# Predictions of a model fitted to DFT

| Compound | Symmetry | Case | Functional | Remark | Result |
|---|---|---|---|---|---|
| F$_3$LiMn | R3c | - | ML-r2SCAN+U | without LO-TO splitting | ω$_{max}$(Γ) 508 cm^-1 |
| Al$_4$Ca$_5$Mg | P$\bar{1}$ | - | ML-r2SCAN | - | bulk elastic modulus 36.0 GPa |
| Ca$_5$MgO$_6$ | C2/m | - | ML-r2SCAN | - | electronic contribution to the dielectric constant 3.49 |
| Ga$_6$Se | P3 | - | ML-r2SCAN | - | resistivity ρ at 300 K 46.4 micro-ohm cm |
| ordered In$_{0.5}$Ga$_{0.5}$As | P$\bar{4}$m2 | Se dopant on an As site | an ML model of the study of a defect (r2SCAN+rVV10, against HSE06's band edges) | further charges may be stable | E$_{form}$ (mid-gap Fermi level, growth conditions favoring the defect) 0.00 eV |
| AcNiPuO6 | P312 | - | ML-r2SCAN+U and HSE06 | - | low-frequency dielectric constant 15.9 |
| Cu$_6$O$_{16}$Tc$_5$ | C2 | (100) facet | ML-r2SCAN | - | γ$_{surf}$ 0.88 J/m2 |
| In$_{0.625}$Al$_{0.375}$As$_{0.875}$P$_{0.125}$/In$_{0.125}$Ga$_{0.875}$As$_{0.3125}$Sb$_{0.6875}$, (110) orientation, at the in-plane lattice constant of GaSb | - | - | ML-HSE06+SOC | this method failed a lab check | ΔE$_c$ (In$_{0.125}$Ga$_{0.875}$As$_{0.3125}$Sb$_{0.6875}$ relative to In$_{0.625}$Al$_{0.375}$As$_{0.875}$P$_{0.125}$) 0.15 eV |